Formula, Method, Remark, Work of separation [J/m²]
cubic BaF2 (111)/orthorhombic Sb2Se3 (101), ML-r²SCAN+rVV10, this method failed a lab check, 0.22
Pnma CaTiO3(100) on Cmcm TaB(010), ML-r²SCAN+rVV10, this method failed a lab check, 2.82
"monoclinic Pt3Si (110)/hexagonal AlN (10-10), coincidence cell 2", ML-r²SCAN+rVV10, this method failed a lab check, 2.65
hexagonal ZnO (0001)A/anti-Ruddlesden-Popper Ca4P2O (001), ML-r²SCAN+rVV10, this method failed a lab check, 2.19
"rhombohedral Ti5Al2C3 (0001)/orthorhombic Si2N2O (110), coincidence cell 4", ML-r²SCAN+rVV10, this method failed a lab check, 3.21
rutile CoF2 (100)/orthorhombic KO (110), ML-r²SCAN+rVV10, this method failed a lab check, 0.99
hcp Os (10-10)/CaFe2O4-type SrY2O4 (100), ML-r²SCAN+rVV10, this method failed a lab check, 1.29
hexagonal Cr2AlC (0001)/tetragonal YB4 (001), ML-r²SCAN+rVV10, this method failed a lab check, 4.86
wurtzite-derived Mg2PN3 (100)/L12 HfIr3 (111), ML-r²SCAN+rVV10, this method failed a lab check, 2.21
orthorhombic CaCl2 (100)/trigonal MgI2 (0001), ML-r²SCAN+rVV10, this method failed a lab check, 0.12
cubic ScPtSb (110)/cubic BaSnO3 (110), ML-r²SCAN+rVV10, this method failed a lab check, 2.15
"hexagonal Zn (0001)/cubic AlP (111)B, coincidence cell 3", ML-r²SCAN+rVV10, this method failed a lab check, 1.24
cubic Si (100)/monoclinic Pt6Si5 (001), ML-r²SCAN+rVV10, this method failed a lab check, 2.99
"monoclinic BiSe2 (100)/rhombohedral BaTiO3 (11-20), coincidence cell 2", ML-r²SCAN+rVV10, this method failed a lab check, 0.78
cubic BaO (100)/orthorhombic WO3 (100), ML-r²SCAN+rVV10, this method failed a lab check, 0.62
tetragonal Cu2HgGeS4 (110)/trigonal Ge2As2Te5 (0001), ML-r²SCAN+rVV10, this method failed a lab check, 0.34
Im-3m Nb(110) on I41/a NbO2(101), ML-r²SCAN+rVV10, this method failed a lab check, 2.84
orthorhombic BaH2 (100)/monoclinic CuAl (001), ML-r²SCAN+rVV10, this method failed a lab check, 1.75
cubic PbTe (100)/rhombohedral InF3 (0001), ML-r²SCAN+rVV10, this method failed a lab check, 0.56
monoclinic NbAs2 (001)/Rb2F (01-11) [P-3m1], ML-r²SCAN+rVV10, this method failed a lab check, 1.07
rhombohedral CuAlO2 (01-12)/orthorhombic BaSi2O5 (100), ML-r²SCAN+rVV10, this method failed a lab check, 0.40
fcc Ag (111)/hexagonal AgCoO2 (10-10), ML-r²SCAN+rVV10, this method failed a lab check, 1.36
rhombohedral Ni3Se2 (10-11)/zinc-blende AlSb (110), ML-r²SCAN+rVV10, this method failed a lab check, 0.84
orthorhombic NiGe (101)/ε-GaSe (0001), ML-r²SCAN+rVV10, this method failed a lab check, 0.52
rhombohedral Al2O3 (01-12)/cubic GaP (110), ML-r²SCAN+rVV10, this method failed a lab check, 0.72
Fd-3m La2Hf2O7(110) on Fd-3m LaRh2(111), ML-r²SCAN+rVV10, this method failed a lab check, 1.77
P63/mmc Zr(0001) on I41/a BaMoO4(001), ML-r²SCAN+rVV10, this method failed a lab check, 2.27
hexagonal BeO (11-20)/InSe (0001) [P63/mmc], ML-r²SCAN+rVV10, this method failed a lab check, 0.28
Fm-3m HgF2(110) on R3m BaTiO3(11-20), ML-r²SCAN+rVV10, this method failed a lab check, 1.76
I4/mmm TiAl3(112) on R-3m Sb2Te3(0001), ML-r²SCAN+rVV10, this method failed a lab check, 0.91
orthorhombic Ru5Si3 (010)/α-Li3N (10-10), ML-r²SCAN+rVV10, this method failed a lab check, 1.86
"tetragonal KN3 (100)/rhombohedral Bi (0001), coincidence cell 2", ML-r²SCAN+rVV10, this method failed a lab check, 0.27